Machine-learning estimates for real and hypothetical materials.

| compound | symmetry | functional | predicted fundamental gap including spin–orbit effects [eV] |
|---|---|---|---|
| SnBi₂Te₂S₂ | R3̄m, no. 166 | ML-r2SCAN+rVV10 | 0.07 |
| NaPaAs₂ | R3̄m, no. 166 | ML-DFT-HSE06 | 1.63 |